Estimated by a model fitted to DFT

Compound & Method & Remark & Work of separation [J/m²] \\
\hline
Pm$\bar{3}$n Cr$_{3}$Si (110)/R$\bar{3}$m KLaS$_{2}$ (10$\bar{1}$4) & ML-r2SCAN+rVV10 & this method failed a lab check: work of separation & 1.68 \\
P6$_{3}$/mmc Mg (10$\bar{1}$0)/Cmcm ZrSi (010) & ML-r2SCAN+rVV10 & - & 1.94 \\